# ML estimates for materials that may not exist (not calculations)

crystal, space group, theory, average interband dielectric loss factor ε″ over the 800–2500 nm band
La3P2, P-3m1, ML-r2SCAN+rVV10, 18.5
Cu2Sm2Tl, Cmmm, ML-DFT (r2SCAN), 33.1
Ca2IrPdY, P4/mmm, ML-DFT (r2SCAN), 30.6
MoScTi2, P4/mmm, ML-DFT (r2SCAN), 38.0
NiRhVZn, F-43m, ML-DFT (r2SCAN), 46.6
Al8Ca3Mg, R3m, ML-DFT (r2SCAN), 39.8
CuInLaSn, Pmmm, ML-DFT (r2SCAN), 36.9
AuBaInSn2, P3, ML-DFT (r2SCAN), 32.3
Ag2YZn3, Cmcm, ML-DFT (r2SCAN), 47.8
Al3PtSc2, R-3m, ML-DFT (r2SCAN), 35.2
Ca5Ag5Ni2, C2/m, ML-DFT (r2SCAN), 34.0
C36NbTi2, P21212, ML-DFT (r2SCAN), 8.9
CoZnZr, Cmcm, ML-DFT (r2SCAN), 30.8
Ni3Zn, Pmmn, ML-DFT (r2SCAN), 47.7
Sc3Ta3Ti4W2, F-43m, ML-DFT (r2SCAN), 47.9
AlRu4Ta3, P4/mmm, ML-DFT (r2SCAN), 25.9
CaGe2Rh2, I4/mmm, ML-DFT (r2SCAN), 21.1
Te2Tl2Y5, Cmcm, ML-r2SCAN+rVV10, 25.9
Ga2PtSc16, R3m, ML-DFT (r2SCAN), 41.7
Ga2Sr3, C2/m, ML-r2SCAN+rVV10, 24.9
BaCuSnSr, R3m, ML-r2SCAN+rVV10, 16.9
C2Cu3Zn3, Pmmm, ML-DFT (r2SCAN), 18.3
InSb2U, P4/nmm, ML-DFT (r2SCAN), 32.8
Sr2Al8CoNi5, P21/m, ML-DFT (r2SCAN), 39.9